formula  symmetry  functional  mean interband ε2 from 800 to 2500 nm
Ba3Ho3InPd2  P2/c  ML-r2SCAN  32
La5IrPd2  Pbam  ML-r2SCAN  41
Pt8Pd2As  Cmmm  ML-r2SCAN  74
La2Au3Zn  Fmmm  ML-r2SCAN  40
Sr2Zn3InAl4  P-4m2  ML-r2SCAN  19
Sc4AsTe2Se  P2/m  ML-r2SCAN  12
Pu5BiS4  I4/mmm  ML-r²SCAN+rVV10  21
SrCu4Sn2  P4_2/mnm  ML-r2SCAN  34
Ba2PbGeO6  Fm-3m  ML-r2SCAN  2
TiIr2Li  R32  ML-r2SCAN  28
ZrCo3B2  R-3m  ML-r2SCAN  40
Mg4Cu5Al  P4/mmm  ML-r2SCAN  24
Ho3Te  P4/mmm  ML-r2SCAN  26
Y2Pt4InFe3  P-4m2  ML-r2SCAN  40
TiMnCrAs3  R3m  ML-r2SCAN  26
Sc3MgAs4  I4/mmm  ML-r2SCAN  14
LaPdZn3  Cmcm  ML-r2SCAN  51
SiTe10Rh  Cmmm  ML-r²SCAN+rVV10  54
Ca3Sc4V4  Immm  ML-r2SCAN  32
CaNi2Ga5  Immm  ML-r2SCAN  39
Y18Cr2RhS12  P-4m2  ML-r2SCAN  28
Ba5Pd6Sn  Immm  ML-r2SCAN  24
PrNb3In6  Pmmn  ML-r2SCAN  33
Mg2SnAcN4  P2/m  ML-r2SCAN  5
IrCuGa2  P4/mmm  ML-r2SCAN  30
LaRhPt  Imma  ML-r2SCAN  41
Y4Hf3Sn3PtAu12  R3m  ML-r2SCAN  38
La5Ni6  Cmmm  ML-r2SCAN  36
LaY2Sb3  I4/m  ML-r²SCAN+rVV10  10
SrLa8Ir4  I4/m  ML-r2SCAN  35
Mg2Pd5P2  P4/mmm  ML-r2SCAN  43
Ca2AgZn3  Fmmm  ML-r2SCAN  24